Surrogate-model predictions

{"formula": "P4/nmm TaMoN(001) on Pmna PdP2O6(010)", "xc": "ML-r2SCAN+rVV10", "remark": "this method failed a lab check: work of separation", "work of separation [J/m²]": 1.58}
{"formula": "I4/mcm Co2B(211) on top of P-6m2 LiPd(10-10)", "xc": "ML-r2SCAN+rVV10", "work of separation [J/m²]": 3.53}
{"formula": "I4/mmm OsAl2(101) on top of I-42d ZnSnSb2(110)", "xc": "ML-r2SCAN+rVV10", "work of separation [J/m²]": 2}
{"formula": "Fm-3m HoTe(100) on top of P63/mmc Mo2GaC(0001)", "xc": "ML-r2SCAN+rVV10", "work of separation [J/m²]": 2.46}